FO3VZn [C2/m] / ML-r2SCAN+rVV10 / hole mass: 3.5 m_e
Hf2ZrP6Se7O14 [Imm2] / ML-DFT (r2SCAN) / hole mass: 1.92 m_e